At the ML-r²SCAN level, monoclinic PtBi2LiO6 (#14) shows a Young modulus of 106 GPa. At the ML-r2SCAN+rVV10 level, tetragonal GaYSc (#139) shows a Young modulus of 101 GPa.